Machine-learning estimates, not calculations

Compound & Functional & Remark & Work of interfacial separation per unit area [J/m2] \\
\hline
ZrSi$_2$(001)/Re(0001) interface & surrogate r²SCAN+rVV10 & this method has passed no lab check, and failed one on pairs that react & 4.1 \\